A fitted model's guesses for materials that may not exist (not first-principles results)

With ML-r²SCAN, we obtain for Co2H8Ir3Pt in P21/c a predicted VBM–CBM gap of 0.00 eV.
Calculations on Y₃TaO₇(100) covered by Ti₂AlN(0001) with ML-r2SCAN+rVV10 (remark: this method failed a lab check) yield a work of separation (WoS) of 1.80 J m⁻².
With ML-HSE06, we obtain for Cuᵢ in tetragonal ScCuS₂ in P4/mmm, No. 123 (remark: further charges may be stable) an E(+/0) - E_VBM of 1.33 eV.
Calculations on amorphous Ti₀.₆₂La₀.₂₅Ta₀.₁₃O₁.₉₄ with ML-r2SCAN+rVV10 (remark: a learned potential made the glass) yield a volumetric mass density of 5.30 g cm⁻³.
Calculations on the AgMg(110)/BaO-terminated cubic perovskite-type BaSnO₃(001) interface with ML-r2SCAN+rVV10 with HSE06 band edges yield an electron barrier height of -0.40 eV.
With an ML model of a learned potential, we obtain for amorphous Al₀.₉₃Ta₀.₀₇O₁.₅₇ a volumetric mass density of 3.49 g cm⁻³.
With ML-r²SCAN, we obtain for trigonal Pb₃Cu₂Al₄ in P3m1, No. 156 (remark: without LO-TO splitting) a highest optical phonon frequency at Γ of 309 cm^-1.
Calculations on Bi2MgO3(SeO4) in Pbcm with ML-r2SCAN+U+rVV10 and HSE06 yield a static dielectric constant ε_0 of 18.8.
Calculations on Hf2TaIn in P4/mmm with ML-r²SCAN yield a plasma frequency of 4.26 eV.
With ML-r²SCAN, we obtain for CuY2AlO in P4/mmm a compression modulus of 100 GPa.
Calculations on orthorhombic PbBe₂Hf₂S₂ in Pmma, No. 51 with ML-r2SCAN+rVV10 yield a compression modulus of 84 GPa.
Calculations on monoclinic Tl₂GeSe₂S in C2/m, No. 12 with ML-HSE06 yield an electronic dielectric constant of 7.29.